These calculated values have been blurred a little, so none is exact

alpha-Al₂O₃ in R3̄c, pair made of substitutional Hf on the Al site and substitutional Zr on the Al site | approximate DFT-HSE06 (remark: some electrons of Hf_Al–Zr_Al(-3) may be the host's own) | transition level above valence band (-2/-3) 7.7 eV
monoclinic HfO2 in P21/c, C on O's site next to Y on Hf's site | approximate DFT-HSE06 | binding energy (positive if they attract) (between neutral defects) 3.96 eV
4H-SiC, pair made of substitutional S on the C site and substitutional Sc on the Si site | approximate DFT-HSE06 | binding energy (positive if they attract) (Fermi level at the conduction band's bottom) 0.32 eV
wurtzite AlN in P6₃mc, pair made of substitutional Ti on the Al site and substitutional Y on the Al site | approximate DFT-HSE06 | transition level above valence band (+1/0) 4.3 eV